Machine-learning estimates, not calculations

crystal  functional  remark  work of separation [J/m²]
CoAl (110)/Nb3Al2C (110) interface  surrogate r²SCAN+rVV10  -  3.48
Pm-3m PdCu3(110) on P-31m Ta2N(10-10)  surrogate r²SCAN+rVV10  -  3.57
Pm-3m TmIn3(110) on R-3m RbLaO2(0001)  surrogate r²SCAN+rVV10  this method failed a lab check: work of separation  0.4
Hf5Te4 (100)/NaAlF4 (010) interface  surrogate r²SCAN+rVV10  this method failed a lab check: work of separation  0.19